Properties predicted by machine learning (not first-principles results)

ML-r2SCAN+rVV10 run on CHF2KO4Se2 [P2_1/c] finished: m_h = 6.4 m_0
ML-r2SCAN+rVV10 with HSE06 band edges run on BiGaO3(100) contacted by rhenium(10-10) (remark: this method failed a lab check) finished: Schottky barrier to the conduction band = 0.58 eV
ML-r2SCAN run on Tl2PdSi5S12(100) surface [I4/mcm] finished: E_vac − E_VBM = 5.79 eV
ML-RPBE run on Ca2Os [I4/mmm], (001) surface finished: RPBE adsorption energy of N = -0.96 eV
ML-r2SCAN+rVV10 run on amorphous Si17B46C28N9 (at.%, ρ = 2.921 g/cm³) (remark: a learned potential made the glass) finished: ΔE_f = 0.06 eV atom⁻¹
ML-r2SCAN+rVV10 with HSE06 band edges run on platinum diselenide (PtSe2) [R-3m], phosphorus at the selenium position (PSe) (remark: further charges may be stable) finished: (0/-) defect level above the top of the valence band = 0.41 eV
ML-HSE06 run on gallium titanium sulfide (GaTi5S8) [C2/m] finished: estimated energy band gap = 0.09 eV
ML-r2SCAN run on lithium mercury hafnium fluoride (Li2HgHfF8) [I-4], (211) facet finished: surface energy γ = 0.53 J m⁻²